Estimated by a model fitted to DFT

ML-estimated r2SCAN+rVV10 predicts that the Ta3AlC2(0001)/IrO2(110) interface has an ideal work of separation (W_sep) of 4.86 J/m². ML-estimated r2SCAN+rVV10 predicts that the ThNi2(10-10)/Ag2BaS2(10-11) interface (remark: this method failed a lab check: work of separation) has an ideal work of separation (W_sep) of 1.64 J/m². ML-estimated r2SCAN+rVV10 gives the Mo2B(211)/Ho(0001) interface an ideal work of separation (W_sep) of 3.66 J/m². ML-estimated r2SCAN+rVV10 predicts that Fm-3m Rh(111) on P-3m1 BaMg2Bi2(10-11) (remark: this method failed a lab check: work of separation) has an ideal work of separation (W_sep) of 2 J/m². ML-estimated r2SCAN+rVV10 gives the SrPd2(110)/TbZn(110) interface an ideal work of separation (W_sep) of 2.65 J/m². ML-estimated r2SCAN+rVV10 predicts that the Nb2C(201)/Ba2ZrO4(001) interface (remark: this method failed a lab check: work of separation) has an ideal work of separation (W_sep) of 1.17 J/m². ML-estimated r2SCAN+rVV10 gives Fm-3m Ir(111) on R-3m Ba2PCl(0001) (remark: this method failed a lab check: work of separation) an ideal work of separation (W_sep) of 0.92 J/m². ML-estimated r2SCAN+rVV10 predicts that the TiGa3(001)/Ti(0001) interface has an ideal work of separation (W_sep) of 4.18 J/m². ML-estimated r2SCAN+rVV10 predicts that the Be(0001)/CoSn2(110) interface has an ideal work of separation (W_sep) of 1.77 J/m². ML-estimated r2SCAN+rVV10 gives Pm-3n W(110) on Pm-3m LaMg(110) an ideal work of separation (W_sep) of 2.99 J/m². ML-estimated r2SCAN+rVV10 gives P63/mmc Re(0001) on F-43m GaAs(111)B (remark: this method failed a lab check: work of separation) an ideal work of separation (W_sep) of 2.71 J/m². ML-estimated r2SCAN+rVV10 gives the Ta2Ni(211)/Ti(10-11) interface an ideal work of separation (W_sep) of 4.6 J/m². ML-estimated r2SCAN+rVV10 gives the Bi4Se3(0001)/Al(110) interface an ideal work of separation (W_sep) of 0.63 J/m². ML-estimated r2SCAN+rVV10 predicts that the Cu3Sn(100)/Ir3Si(101) interface has an ideal work of separation (W_sep) of 3.55 J/m². ML-estimated r2SCAN+rVV10 predicts that Y(0001) bonded to Zr-terminated orthorhombic perovskite-type CaZrO3(010) (remark: this method failed a lab check: a work of adhesion's change between two substrates) has a separation work of 1.91 J/m². ML-estimated r2SCAN+rVV10 predicts that the ZnSnAs2(110)/BaZnF4(010) interface has an ideal work of separation (W_sep) of 0.58 J/m². ML-estimated r2SCAN+rVV10 predicts that Pm-3m PaIr3(100) on Pm-3n Nb3Ge(100) has an ideal work of separation (W_sep) of 5.96 J/m². ML-estimated r2SCAN+rVV10 predicts that the YH2(110)/tetragonal HfO2(001) interface (remark: this method failed a lab check: work of separation) has an ideal work of separation (W_sep) of 1.81 J/m². ML-estimated r2SCAN+rVV10 predicts that the CoSn2(110)/Ho(10-10) interface has an ideal work of separation (W_sep) of 3.05 J/m². ML-estimated r2SCAN+rVV10 predicts that CuZn(110) bonded to ZrO2(101) (tetragonal zirconia type) (remark: this method failed a lab check: a work of adhesion's change between two substrates) has a separation work of 0.73 J/m². ML-estimated r2SCAN+rVV10 predicts that the PtGe2(101)/Sc2C(01-11) interface has an ideal work of separation (W_sep) of 2.73 J/m². ML-estimated r2SCAN+rVV10 gives the Bi2OS2(001)/Sb2Se3(100) interface an ideal work of separation (W_sep) of 0.28 J/m². ML-estimated r2SCAN+rVV10 gives the Li(110)/BaAgP(0001) interface (remark: this method failed a lab check: work of separation) an ideal work of separation (W_sep) of 0.76 J/m². ML-estimated r2SCAN+rVV10 predicts that the ferroelectric orthorhombic ZrO2(100)/TiS3(001) interface has an ideal work of separation (W_sep) of 0.33 J/m².